Learned estimates of DFT results for possibly hypothetical materials:

Task: estimate the ML-HSE06 result for Ca2PoS in Pmc2_1.
Answer: estimated minimum vertical gap between the valence and conduction bands 2.14 eV